Estimates from a network trained on simulations for real and hypothetical materials (not calculations)

At the ML-r²SCAN level, crystalline Mo3ScN4 on amorphous HfO2 with 4.5 O/nm² between them (remark: a learned potential made the glass; this method failed a lab check) shows an effective metal work function of 4.96 eV.

At the ML-r²SCAN level, crystalline Ta3Zr on amorphous Al2O3 with 4.5 O/nm² between them (remark: a learned potential made the glass; this method failed a lab check) shows an effective metal work function of 3.87 eV.

According to ML-r²SCAN, the WN/ZrO2 interface, interfacial oxygen 4.5 nm⁻² (remark: a learned potential made the glass; this method failed a lab check) has an effective metal work function of 4.57 eV.

According to ML-r²SCAN, the crystalline Ru3W/HfO2 interface, interfacial oxygen 2 nm⁻² (remark: a learned potential made the glass; this method failed a lab check) has an effective metal work function of 4.46 eV.

At the ML-r²SCAN level, Ba3Hf on amorphous ZrO2 (remark: a learned potential made the glass; this method failed a lab check) shows an effective metal work function of 3.55 eV.

At the ML-r²SCAN level, the MgLa/Al2O3 interface (remark: a learned potential made the glass; this method failed a lab check) shows an effective metal work function of 3.38 eV.

At the ML-r²SCAN level, the CoRe/HfSiO4 interface, interfacial oxygen 2 nm⁻² (remark: a learned potential made the glass; this method failed a lab check) shows an effective metal work function of 4.80 eV.

At the ML-r²SCAN level, the largely disordered Al3Cd/ZrO2 interface (remark: a learned potential made the glass; this method failed a lab check) shows an effective metal work function of 3.57 eV.

According to ML-r²SCAN, the ZrNi/HfO2 interface (remark: a learned potential made the glass; this method failed a lab check) has an effective metal work function of 3.57 eV.

At the ML-r²SCAN level, the LaLu/HfO2 interface (remark: a learned potential made the glass; this method failed a lab check) shows an effective metal work function of 3.31 eV.

According to ML-r²SCAN, the crystalline V3Co/Al2O3 interface (remark: a learned potential made the glass; this method failed a lab check) has an effective metal work function of 4.04 eV.

According to ML-r²SCAN, crystalline W3ZrN4 on amorphous Al2O3 with 7 O/nm² between them (remark: a learned potential made the glass; this method failed a lab check) has an effective metal work function of 5.38 eV.

According to ML-r²SCAN, the RuFe/Al2O3 interface (remark: a learned potential made the glass; this method failed a lab check) has an effective metal work function of 4.47 eV.

At the ML-r²SCAN level, the Be3Ni/ZrO2 interface (remark: a learned potential made the glass; this method failed a lab check) shows an effective metal work function of 3.74 eV.

At the ML-r²SCAN level, the crystalline Re3VC4/ZrO2 interface, interfacial oxygen 2 nm⁻² (remark: a learned potential made the glass; this method failed a lab check) shows an effective metal work function of 4.61 eV.

According to ML-r²SCAN, crystalline ScTiN2 on amorphous ZrO2 with 2 O/nm² between them (remark: a learned potential made the glass; this method failed a lab check) has an effective metal work function of 4.20 eV.